Estimated by a model fitted to DFT

When Fd-3m PrPt2(100) on I4/mmm K2HgO2(001) is calculated with estimated r²SCAN+rVV10 (remark: this method failed a lab check: work of separation), the work of separation is 1.3 J/m^2.
We ran estimated r²SCAN+rVV10 on Ga₂O₃(100) [C2/m]/CuRhO₂(01-12) [R-3m] and found that its work of separation is 2.17 J/m^2.
We ran estimated r²SCAN+rVV10 on Ti₃Al(0001) [P6₃/mmc]/Al₅C₃N(0001) [P6₃/mmc] (remark: this method failed a lab check: work of separation) and found that its work of separation is 2.07 J/m^2.
We ran estimated r²SCAN+rVV10 on Sr(111) on top of SrO-terminated cubic perovskite-structured SrTiO₃(001) (remark: this method failed a lab check: a work of adhesion's change between two substrates) and found that its work of separation is 0.74 J/m^2.
When C2/c Cu6Sn5(001) on Fm-3m PbSe(110) is calculated with estimated r²SCAN+rVV10 (remark: this method failed a lab check: work of separation), the work of separation is 0.95 J/m^2.
When Cu(001) on top of MnP-structured PtSi(011) is calculated with estimated r²SCAN+rVV10 (remark: this method has passed no lab check, and failed one on pairs that react), the work of separation is 2.88 J/m^2.
When Pt₃Si(11-1) [C2/m]/NbSi₂(0001) [P6₂22] is calculated with estimated r²SCAN+rVV10, the work of separation is 3.95 J/m^2.
When Fm-3m TiN(100) on F-43m LuNiSb(110) is calculated with estimated r²SCAN+rVV10 (remark: this method failed a lab check: work of separation), the work of separation is 1.47 J/m^2.
We ran estimated r²SCAN+rVV10 on Imma Zn2SnO4(001) [spinel (100)] on I-4 ZnIn2Te4(100) and found that its work of separation is 0.66 J/m^2.
When Ti₃AlC(110) [Pm-3m]/Pt(111) [Fm-3m] is calculated with estimated r²SCAN+rVV10, the work of separation is 6.24 J/m^2.
We ran estimated r²SCAN+rVV10 on CsPbF₃(100) [Pm-3m]/AlInP₂(100) [P-4m2] [zincblende (110)] and found that its work of separation is 0.77 J/m^2.
We ran estimated r²SCAN+rVV10 on LaOF(101) [P4/nmm]/K₂PtCl₄(100) [P4/mmm] and found that its work of separation is 0.32 J/m^2.
When BN(110) [F-43m]/SiC(110) [F-43m] is calculated with estimated r²SCAN+rVV10, the work of separation is 1.89 J/m^2.
When Fd-3m PrPt2(110) on Pnma PrScO3(100) is calculated with estimated r²SCAN+rVV10 (remark: this method failed a lab check: work of separation), the work of separation is 1.76 J/m^2.
We ran estimated r²SCAN+rVV10 on Ag(111) [Fm-3m]/As₂O₅(101) [P2₁2₁2₁] (remark: this method failed a lab check: work of separation) and found that its work of separation is 1.29 J/m^2.
We ran estimated r²SCAN+rVV10 on R-3m KLaTe2(11-20) on Pnma LaAsTe(001) and found that its work of separation is 0.65 J/m^2.
We ran estimated r²SCAN+rVV10 on Sr₂NI(0001) [R-3m]/AgCd₂GaS₄(010) [Pmn2₁] and found that its work of separation is 0.32 J/m^2.
When Fm-3m Pt(110) on Pnma K2SO4(100) is calculated with estimated r²SCAN+rVV10 (remark: this method failed a lab check: work of separation), the work of separation is 0.34 J/m^2.
We ran estimated r²SCAN+rVV10 on Ir₂Si(100) [Pnma]/Cu₃Au(110) [Pm-3m] and found that its work of separation is 4.09 J/m^2.
We ran estimated r²SCAN+rVV10 on CoAl(110) on top of δ-MoN-structured MoN(0001) (remark: this method has passed no lab check, and failed one on pairs that react) and found that its work of separation is 3.46 J/m^2.
We ran estimated r²SCAN+rVV10 on HfH₂(112) [I4/mmm]/PtP₂(110) [Pa-3] (remark: this method failed a lab check: work of separation) and found that its work of separation is 2.96 J/m^2.
When BaSnF₆(01-12) [R-3]/Zr₃GeO₈(001) [I-42m] is calculated with estimated r²SCAN+rVV10, the work of separation is 1.13 J/m^2.
We ran estimated r²SCAN+rVV10 on Os(0001) on top of Si-terminated caesium chloride-structured RuSi(111) (remark: this method has passed no lab check, and failed one on pairs that react) and found that its work of separation is 4.46 J/m^2.
When Zr₂Ni(101) [I4/mcm]/MgAg(100) [Pm-3m] is calculated with estimated r²SCAN+rVV10, the work of separation is 2.74 J/m^2.